Surrogate-model predictions

We ran ML-estimated r2SCAN+rVV10 on R-3 Pd20Te7(01-12) on I4/mmm Sr3Ti2O7(001) (remark: this method failed a lab check: work of separation) and found that its work of separation is 0.9 J/m².